Rough figures, taken from calculations and perturbed at random

Task: estimate the approximate HSE06 result for the P_Ge substitutional defect directly beside a single N atom replacing Ge in diamond-cubic Ge [Fd-3m].
Answer: neutral complex dissociation energy 1.31 eV

Q: What does approximate HSE06 give for the V_Ga defect immediately neighbouring Si occupying one As site in zinc-blende GaAs (remark: Si_As–v_Ga can rearrange into a lower defect; v_Ga can rearrange into a lower defect)?
A: The binding energy (positive if they attract) (Si_As(-1) + v_Ga(-1) → Si_As–v_Ga(-2)) is 0.73 eV.

Task: estimate the approximate HSE06 result for the 1NN complex of Si substituting for Hf with a single O vacancy in monoclinic HfO2 [P21/c] (remark: some electrons of Si_Hf(-2) may be the host's own).
Answer: binding energy (positive if they attract) (Si_Hf(-2) + v_O(0) → Si_Hf–v_O(-2)) 0.86 eV

Task: estimate the approximate HSE06 result for a Si_Zr substitution paired with Sr substituting for Zr in monoclinic ZrO2.
Answer: binding energy (Fermi level at mid-gap) 1.18 eV

Q: What does approximate HSE06 give for As on N's site next to Fe on Ga's site in wurtzite GaN [P63mc]?
A: The binding energy (attraction positive) for As_N(0) + Fe_Ga(-1) → As_N–Fe_Ga(-1) is 0.05 eV.

Task: estimate the approximate HSE06 result for B on Si's site next to F on O's site in hafnon, HfSiO4 (remark: the host may rearrange around F_O(-1)).
Answer: binding energy (positive if they attract) (B_Si(-1) + F_O(-1) → B_Si–F_O(-2)) 0.11 eV

Task: estimate the approximate HSE06 result for the Sr_Hf-Y_Zr complex in HfZrO4 [Pc] (an ordered alloy) (remark: the host may rearrange around Sr_Hf–Y_Zr(+1); the host may rearrange around Sr_Hf(+2)).
Answer: energy released by the reaction Sr_Hf(+2) + Y_Zr(-1) → Sr_Hf–Y_Zr(+1) 0.47 eV

Task: estimate the approximate HSE06 result for carbon replacing a boron atom paired with a C_B substitution in h-BN.
Answer: binding energy, neutral complex from neutral partners 0.6 eV

Q: What does approximate HSE06 give for a C atom occupying a Si site paired with a Ge_Si substitution in silicon?
A: The energy released by the reaction C_Si(0) + Ge_Si(0) → C_Si–Ge_Si(0) is -0.18 eV.

Q: What does approximate HSE06 give for the Mg_In substitutional defect in the first coordination shell of F occupying one O site in bixbyite In2O3?
A: The pair binding energy for a Fermi level at mid-gap is 0.27 eV.

Task: estimate the approximate HSE06 result for the 1NN complex of a single Ga atom replacing Mg with the N_O substitutional defect in rock-salt MgO.
Answer: binding energy of the pair in charge state -2 0.22 eV

Task: estimate the approximate HSE06 result for a single In atom replacing Ga as a nearest neighbour of one In atom in place of a host Ga atom in β-Ga2O3.
Answer: complex binding energy with E_F at mid-gap 0.09 eV

Q: What does approximate HSE06 give for a nearest-neighbor pair of Zr at a Si site and C at a Si site in α-quartz SiO2 [P3221]?
A: The neutral binding energy is -0.03 eV.

Q: What does approximate HSE06 give for an In vacancy beside Sn at an In site in InGaZnO4 [P2/m] (an ordered alloy) (remark: the host may rearrange around Sn_In–v_In(+1); the host may rearrange around v_In(0))?
A: The complex binding energy, Sn_In(+1) + v_In(0) → Sn_In–v_In(+1) is 0.17 eV.